Task: estimate the ML-r²SCAN result for Zr5Hf2Mn in I4/mmm.
Answer: density of states at the Fermi level 1.19 per eV per atom

Task: estimate the ML-r²SCAN result for Ca<sub>2</sub>CuNi<sub>3</sub>Si<sub>2</sub> in P3m1, #156.
Answer: density of states at the Fermi level 0.466 per eV per atom

Q: What does ML-r²SCAN give for Co<sub>2</sub>Fe<sub>3</sub>Ir<sub>6</sub>MnNi<sub>6</sub> in P-4m2, #115?
A: The density of states at the Fermi level is 0.76 per eV per atom.

Q: What does ML-r2SCAN+rVV10 give for Ga2S in P63/mmc?
A: The density of states at the Fermi level is 0.222 per eV per atom.

Task: estimate the ML-r²SCAN result for GaLa<sub>6</sub>Sn<sub>2</sub> in P-62m, #189.
Answer: density of states at the Fermi level 0.574 per eV per atom

Q: What does ML-r²SCAN give for PPd<sub>9</sub>SiSn<sub>3</sub>Y<sub>3</sub> in P-62m, #189?
A: The density of states at the Fermi level is 0.399 per eV per atom.

Task: estimate the ML-r²SCAN result for CePd2Ge2 in P4/nmm, No. 129.
Answer: density of states at the Fermi level 0.637 per eV per atom

Q: What does ML-r²SCAN give for Al<sub>2</sub>Ba<sub>6</sub>PdPt in R3, #146?
A: The density of states at the Fermi level is 0.613 per eV per atom.

Task: estimate the ML-r²SCAN result for Hf<sub>3</sub>MnN<sub>5</sub>PPu<sub>4</sub> in Aea2, #41.
Answer: density of states at the Fermi level 0.418 per eV per atom

Task: estimate the ML-r²SCAN result for AlCoHf in C2/m, #12.
Answer: density of states at the Fermi level 0.521 per eV per atom

Task: estimate the ML-r²SCAN result for AgCSc<sub>2</sub>Y in P4/mmm, #123.
Answer: density of states at the Fermi level 0.654 per eV per atom

Task: estimate the ML-r²SCAN result for Al<sub>3</sub>Hg<sub>2</sub>Zn<sub>3</sub>Zr<sub>4</sub> in Amm2, #38.
Answer: density of states at the Fermi level 0.381 per eV per atom